Properties predicted by machine learning for materials that may not exist.

| Formula | Space group | Method | Static εr |
|---|---|---|---|
| Sc4Rb2O7 | P-31m | ML-r²SCAN | 15.5 |
| LiSc(SeO4)2 | I-4 | ML-r²SCAN | 17.1 |
| Al2Bi7Pt2BrO16 | P-1 | ML-r2SCAN+U and HSE06 | 29.9 |
| Zn4B6O12Se | I-43m | ML-r²SCAN | 7.8 |
| Ag9V3Te4Se2O6 | Cmm2 | ML-r2SCAN and r2SCAN+rVV10 | 11.8 |
| ZrCa2GeSi2O10 | P-1 | ML-PBE0 | 13.5 |
| ZnAsF5 | Imm2 | ML-r2SCAN+U and HSE06 | 6.6 |
| BiLaZnSrO6 | Pc | ML-r²SCAN | 21.6 |